Machine-learning estimates, not calculations

Crystal	Space group	System	Theory	Remark	Result
wurtzite BeO	-	Hf substituting for Be in the first coordination shell of Hf at a site normally held by Be	surrogate HSE06	shallow levels aren't counted	transition level above valence band (0/-1) 8.26 eV
monoclinic HfO2	-	Be_i defect adjacent to Sc substituting for Hf	ML-HSE06	-	binding energy (positive if they attract) (Sc_Hf(-1) + Be_i(0) → Sc_Hf–Be_i(-1)) 0.21 eV
diamond cubic Si	-	first-neighbour pair formed by interstitial Cr and a single Ni interstitial	ML-predicted HSE06	-	pair binding energy (Cr_i(0) + Ni_i(0) → Cr_i–Ni_i(0)) 0.3 eV
cassiterite (SnO2)	-	nearest-neighbor pair of a H atom at an interstitial site and Se substituting for O	ML-HSE06	-	binding energy (positive if they attract) (Se_O(0) + H_i(+1) → Se_O–H_i(+1)) 0.15 eV
zinc-blende BAs	-	interstitial Ni [+1]	ML-estimated r2SCAN	-	migration barrier 1.1 eV
4H-SiC	P63mc	Be in place of one Si atom paired with Pt in place of one Si atom	surrogate HSE06	shallow levels aren't counted	transition level above valence band (-2/-3) 2.32 eV
cubic BN	-	Ag_B-Si_N pair	estimated HSE06	-	charge-conserving binding energy for Ag_B(-2) + Si_N(-1) → Ag_B–Si_N(-3) -1.11 eV
β-Ga2O3	-	nickel atom occupying a gallium site paired with scandium replacing a gallium atom	ML-predicted HSE06	-	binding energy with the Fermi level at mid-gap 0.01 eV
hexagonal GaN	-	extra, interstitial H atom beside a Mg atom occupying a Ga site	estimated HSE06	-	binding energy (positive if they attract) (Fermi level at the valence band's top) 0.98 eV
alpha-Al2O3	R-3c	Si on Al's site next to interstitial Na	ML-HSE06	-	E_B (neutral) 2.95 eV
Cu2O	Pn-3m	Cu on O's site next to interstitial Fe	ML-predicted HSE06	shallow levels aren't counted	transition level above valence band (+1/0) 1.53 eV
HfZrO4	Pc	Li at a Hf site paired with a Ti atom occupying a Hf site, an ordered alloy	estimated HSE06	shallow levels aren't counted	transition level above valence band (+2/+1) 0.46 eV
AlN	P63mc	Cd(i)(+2), wurtzite	surrogate r2SCAN	-	migration barrier 0.96 eV
hafnon, HfSiO4	-	Ba_Hf-Si_Hf complex	ML-estimated HSE06	-	stabilization energy of the pair in Ba_Hf(-2) + Si_Hf(0) → Ba_Hf–Si_Hf(-2) 0.85 eV
2H-MoS2	P63/mmc	substitutional Cu on the Mo site as a nearest neighbour of substitutional C on the S site	estimated HSE06	-	pair binding energy at total charge -1 0.95 eV
rutile TiO2	P42/mnm	single C atom replacing O in the first coordination shell of substitutional Cu on the Ti site	surrogate HSE06	-	Fermi-level-dependent binding energy at mid-gap 2.16 eV